Fr₈Rb₃LiAl₃InP₈ [P2₁/c] by ML-r2SCAN+rVV10 → electron effective mass m* 0.30 mₑ
ordered Zn₀.₅Mg₀.₅F₂(010) surface [P2₁/c], from the bulk band edges by ML-hybrid DFT (HSE06) → VBM depth below vacuum 10.20 eV